Surrogate-model predictions

| formula | space group | case | method | remark | result |
|---|---|---|---|---|---|
| o-HfO2 | Pca21 | Be at a site normally held by Hf and the W_Hf substitutional defect on neighbouring sites | ML-HSE06 | - | pair binding energy (Be_Hf(-2) + W_Hf(-1) → Be_Hf–W_Hf(-3)) -0.07 eV |
| 3C-SiC | - | B_Si-O_i complex | surrogate HSE06 | shallow levels aren't counted | transition level above valence band (+1/0) 0.7 eV |